Values estimated by a neural network for known or invented materials (not calculations)

Calculations on SnP2O6F2 (space group P-3) with ML-r2SCAN+rVV10 (remark: without LO-TO splitting) yield a highest optical phonon frequency at Γ of 1189 cm⁻¹. Calculations on Zn12Sc (space group I4/mmm) with ML-r²SCAN (remark: without LO-TO splitting) yield a highest optical phonon frequency at Γ of 268 cm⁻¹.